Surrogate-model predictions

| Formula | Space group | Case | Theory | Result |
|---|---|---|---|---|
| monoclinic HfO2 | P21/c | I_O-Zr_Hf pair | estimated HSE06 | binding energy (positive if they attract) (I_O(+3) + Zr_Hf(0) → I_O–Zr_Hf(+3)) 0.15 eV |
| θ-Al2O3 | - | Mo on Al's site next to Y on Al's site | ML-HSE06 | energy gain upon Mo_Al(-1) + Y_Al(0) → Mo_Al–Y_Al(-1) 0.35 eV |